## a-Ti₀.₈₆Ge₀.₁₄O₂
ML-r²SCAN+rVV10 results
remark: a learned potential made the glass
E: 112 GPa

## hexagonal perovskite Ba₃MgSb₂O₉, Li_Mg
ML-r²SCAN with HSE06 band edges results
remark: further charges may be stable
(0/-) acceptor level above the valence band: 0.8 eV

## Sr₅Ga₆O₁₄ [P2₁/c, monoclinic], N_O
ML-r²SCAN with HSE06 band edges results
remark: further charges may be stable
(0/-) acceptor level above the valence band: 2.4 eV

## cubic SrTiO₃(110)/orthorhombic CaSnO₃(001)
ML-r²SCAN+rVV10 with HSE06 band edges results
valence band offset (SrTiO₃ relative to CaSnO₃): 0.5 eV

## cubic ScPt(110)/tetragonal LaOF(101)
ML-r²SCAN+rVV10 results
remark: this method failed a lab check
work of separation W_sep: 1.3 J m⁻²

## BiPr₃Ga₄O₁₂ [P1̄, triclinic]
ML-DD-r²SCANH results
remark: 4f levels left out
predicted energy band gap: 4.9 eV

## P-3m1 Sc2C(01-11) on I41/a BaWO4(101)
ML-r²SCAN+rVV10 with HSE06 band edges results
remark: this method failed a lab check
electron Schottky barrier: 0.5 eV

## Na(110) coating on Sr₂TiO₄(001) (K2NiF4 structure)
ML-r²SCAN+rVV10 with HSE06 band edges results
electron Schottky barrier: 0.2 eV

## FeInO₂(OH)₂ [P4/mcc, tetragonal]
ML-HSE06 hybrid DFT results
predicted energy band gap: 3.5 eV

## VMn [Fd-3m], V and Mn on each other's sites, charge: 0
ML-r2SCAN meta-GGA results
formation energy of a close antisite pair: 0.2 eV

## tetragonal Nb₃Si₂(100) contact on orthorhombic La₂TiO₅(100)
ML-r²SCAN+rVV10 with HSE06 band edges results
remark: this method failed a lab check
electron Schottky barrier: 0.9 eV

## Cs₂Eu₂Si₃IrS₉ [P2₁, monoclinic], absolute temperature 300 K
ML-r2SCAN meta-GGA results
phonon thermal conductivity of the isotopically pure crystal: 0.6 W/m-K

## cubic YSb(100) contact on tetragonal BaHfN₂(001)
ML-r²SCAN+rVV10 with HSE06 band edges results
remark: this method failed a lab check
electron Schottky barrier: 1.1 eV

## La₃Cu₃Al₈ [Immm, orthorhombic]
ML-r2SCAN meta-GGA results
ħω_p: 2.8 eV

## SrSnSb₂ [I4̄2d, tetragonal]
ML-r²SCAN+rVV10 results
E_form: -0.5 eV per atom

## cubic HoTl(100) contact on cubic BaSnO₃(100)
ML-r²SCAN+rVV10 with HSE06 band edges results
remark: this method failed a lab check; 4f levels left out
electron Schottky barrier: -0.9 eV